Task: estimate the ML-r²SCAN result for RbGa4Ge [Pmn21].
Answer: Im ε_inter at ħω = 3 eV 19

Q: What does ML-r²SCAN give for CuZnO2 [Cmme]?
A: The estimated logarithmic volume derivative of the minimum direct bandgap is 0.5 eV.